Estimated by a model fitted to DFT

Q: What does ML-r2SCAN+rVV10 give for P-3m1 Ag2F(10-10) on R-3m NaScO2(10-14) (remark: this method failed a lab check: work of separation)?
A: The work of separation is 0.94 J m-2.

Q: What does ML-r2SCAN+rVV10 give for the orthorhombic Hf3AlN(010)/hexagonal TiSe(10-10) interface?
A: The work of separation is 2.36 J m-2.

Q: What does ML-r2SCAN+rVV10 give for the monoclinic NbAs2(20-1)/monoclinic MoTe2(001) interface?
A: The work of separation is 0.53 J m-2.

Q: What does ML-r2SCAN+rVV10 give for the fcc Cu(100)/rhombohedral LiTaO3(11-20) interface (remark: this method failed a lab check: work of separation)?
A: The work of separation is 1.01 J m-2.